Crystal, Symmetry, Functional, Conduction-band spin splitting [meV]
C40H24CuN6O6, #2, ML-r²SCAN + spin-orbit coupling, 0.0
Y6Al6InBi3O24, #2, ML-r²SCAN + spin-orbit coupling, 0.0
CaAgYSeS2, #63, ML-r²SCAN + spin-orbit coupling, 0.0
K3Li2BiMo4O16, #122, ML-r²SCAN + spin-orbit coupling, 40.0
Cs7Ca2H11, #12, ML-r²SCAN + spin-orbit coupling, 0.0
LiRbSe, #31, ML-r²SCAN + spin-orbit coupling, 0.0
O19H16N2, #2, ML-r²SCAN + spin-orbit coupling, 0.0
TlAsH2Se2, #12, ML-r²SCAN + spin-orbit coupling, 0.0
LiGe2N3, Cmc21, ML-r²SCAN + spin-orbit coupling, 0.1
K17Al5O16, Cm, ML-r²SCAN + spin-orbit coupling, 0.0
C14H15FN4In4, P-1, ML-r²SCAN + spin-orbit coupling, 0.0
K2La2UO8, P21/m, ML-r²SCAN + spin-orbit coupling, 0.0
KON7, #14, ML-r²SCAN + spin-orbit coupling, 0.0
MnC6F5, #63, ML-r²SCAN + spin-orbit coupling, 0.0
Cs2PI5, I4mm, ML-r²SCAN + spin-orbit coupling, 0.1
C4H6As4, #25, ML-r²SCAN + spin-orbit coupling, 2.6
Ag2CdI4, #121, ML-r²SCAN + spin-orbit coupling, 0.0
In2Ce2O7, #227, ML-r²SCAN + spin-orbit coupling, 0.0
SnTaO4, #8, ML-r²SCAN + spin-orbit coupling, 5.5
C16H16N2O3Te, #2, ML-r²SCAN + spin-orbit coupling, 0.0
Ca5Bi2Te2S6, #164, ML-r²SCAN + spin-orbit coupling, 0.0
C10H24GaN3, #2, ML-r²SCAN + spin-orbit coupling, 0.0
PdHf2S6, P-1, ML-r²SCAN + spin-orbit coupling, 0.0
Ca2LaPaP4, P2/m, ML-r²SCAN + spin-orbit coupling, 0.0